Sc2Rh4AgZn3 intermetallic (space group P-4m2, no. 115) by ML-DFT-r2SCAN => optical reflectivity R at 550 nm 54 %
lithium actinium oxide (Li3AcO4) (space group P2_12_12_1, no. 19) by ML-r2SCAN+U => vibrational free energy F_vib at T = 200 K 53 meV atom⁻¹
Mg2RhAl2 (space group I4mm) by ML-DFT-r2SCAN => avg. Im ε_inter for λ from 800 to 2500 nm 33
NaCl-type NpP by ML-DFT-r2SCAN => maximum local moment m_max 3.5 μ_B
InP/Al0.9375Ga0.0625As heterostructure (substrate: In0.25Al0.75As(001)) by ML-HSE06 with spin–orbit coupling => predicted Eg(second layer) 1.8 eV
Sr2Mg4GeSi3 (space group P-4m2, no. 115) by ML-DFT-r2SCAN => imaginary part of the interband dielectric function at 0.75 eV 8
rubidium sodium molybdenum sulfide (RbNaMoS4) (space group P2_1/m, no. 11) by ML-r2SCAN+rVV10 => magnetic moment per atom 0.00 μB/atom
Pd4In3Ge (space group I4/mmm) by ML-DFT-r2SCAN => largest principal plasma frequency 6.5 eV